amorphous Sb66Y24La10 oxynitride with 31% N by an ML model of a learned potential → density 5.30 g/cm³
Y3SiN2 (No. 194), (0001) face by ML-RPBE → adsorption energy of S by RPBE -3.54 eV
Ca2OsIO6 (No. 12) by ML-r²SCAN → mean electron mass 2.03 electron masses
Si0.625Ge0.34375Sn0.03125/Si heterojunction on a (001) Si0.25Ge0.75 substrate by ML-HSE06+SOC (remark: this method failed a lab check) → electron barrier from the first layer into the second -0.36 eV
a-SiO2/a-HfO2 (oxide layer: 50% Sr + 50% P) by ML-r²SCAN (remark: a learned potential made the glass; this method failed a lab check; the HfO2 is largely crystalline) → threshold shift -0.680 V
amorphous SiO2/HfO2 with an oxide layer of 75% Li and 25% Nb by ML-r²SCAN (remark: a learned potential made the glass; this method failed a lab check; the HfO2 is largely crystalline) → threshold shift -0.805 V
Cu2ScAlO4 (No. 164) by ML-r²SCAN → electronic permittivity 5.35
P21/c LaVO4(010) on Pm-3m ScAl3(111) by ML-r2SCAN+rVV10 (remark: this method failed a lab check) → work of separation 1.24 J/m²
Sr3La8Co3SiPt8 (No. 156) by ML-r²SCAN → resistivity at 300 K 88 μΩ cm
PrMoMg (No. 38), (100) face by ML-r²SCAN → adsorption energy of H2O by r2SCAN -0.79 eV
Ni2Te (Cmcm), neutral Te vacancy, Te-rich by ML-r2SCAN+rVV10 → defect formation energy 2.43 eV
LuPt2Ge (No. 180), (11-20) face by ML-r²SCAN → surface energy 1.51 J/m²
Cu2SiS3 (No. 9) by ML-r²SCAN → mean linear thermal expansion at 300 K 10.8 ppm/K
A15 W, Ge at infinite dilution by ML-r²SCAN → heat of solution from its element 0.83 eV
MgTiMnTcMo2O12 (No. 12), (131) face by ML-r2SCAN+U → surface energy 0.73 J/m²
CoNi3Pt2 (No. 2) by ML-r²SCAN → plasma frequency 5.16 eV
RbSrAsO4 (No. 4) by ML-r²SCAN → static permittivity 8.6
Ca13V7RePbO35 (No. 2) by ML-r2SCAN, with HSE06's ε∞ → static permittivity 15.3
KxAg1−xTaO3 (x = 0.5)/BiAlO3 heterojunction on a (001) SrTiO3 substrate by an ML model of a dielectric-dependent hybrid+SOC (remark: this method failed a lab check) → hole barrier from the first layer into the second -0.28 eV
LiSeO2F (No. 11) by ML-r²SCAN → static permittivity 7.1
InxGa1−xP (x = 0.5625)/Si1−xGex (x = 0.3125) heterojunction on a (110) Ge substrate by ML-HSE06+SOC (remark: this method failed a lab check) → electron barrier from the first layer into the second -0.36 eV
Al5ZnFe2AsS9 (No. 2), T/K = 300 by ML-r2SCAN+rVV10 → isotopically pure lattice thermal conductivity 7.0 W/(m K)
V3La on amorphous Al2O3 by ML-r²SCAN (remark: a learned potential made the glass; this method failed a lab check) → effective work function 3.37 eV
Na2Er2B2TeO10 (No. 14), (010) face by ML-r²SCAN (remark: 4f levels left out) → ionization potential 5.73 eV